Surrogate-model predictions for real and hypothetical materials (not first-principles results)

We ran ML-r2SCAN on TmBe2CuZn2 in Cmmm and found that its bulk resistivity at room temperature is 13 micro-ohm cm.
We ran ML-r²SCAN+rVV10 on 1T'-MoTe2(001) deposited on orthorhombic PdGe(111) (remark: this method failed a lab check) and found that its work of separation is 1.0 J/m2.